Estimates, from a fitted model

For each compound: ML-estimated average volume per atom [Å³]; ML-estimated Young's modulus [GPa]; ML-estimated formation enthalpy [eV/atom]
Er2Tl is 27 73 -0.43
TmAsSe is 21 120 -1.5
RbGdAs4O12 (P21) is 15.0 70 -2.0
Na2FePdSe4 is 23 28 -0.70
K5Pt2C10N11Br4 is 21 17 -0.25
NaPAuS3 is 23 28 -0.56
PdRhAs is 14.6 140 -0.51
Rb2SnLi2O4 is 15.6 64 -2.0
Lu4Si2S3O7 is 14.1 160 -3.2
Yb2AlO4F is 11.9 200 -3.8
Na4CoSeS6 is 22 33 -0.9
Y3GaCoSe7 is 23 73 -1.5
H5As2.55P0.45O10 is 10.2 63 -1.4
K3BO3 is 17.0 36 -2.2
CsSrHoSe3 is 32 52 -2.1
KFeCuV2Se8 is 24 31 -0.67
LiAl0.6Fe0.4Si2O6 is 11.2 150 -2.9
K4SnH32S4O16 is 11.0 23 -1.1
TlGaO2 is 15.9 72 -1.6
Cu0.53Hg0.47Cr2S4 is 18.1 90 -0.77
Nb3Cl4I4 (P-3m1) is 28 36 -1.1
Rb5Li2EuF10 is 17.6 43 -3.3
Hf10Si6Hg2Bi2Pd is 19.1 180 -0.69
NaAs15 is 24 43 -0.04
Pd0.75Pt0.25AuF5 is 14.5 34 -1.2
KAlSe2 (R-3m) is 29 26 -1.4
CdRhCl6 is 24 31 -1.0
Rh2Os is 13.7 460 0.01
SrRe4Ni2TeO20 is 14.4 75 -1.7
H9Si4N2Cl is 13.7 18 -0.30
OTi3Zn is 13.7 210 -1.3
GaPtNi2Sb2 is 17.1 140 -0.43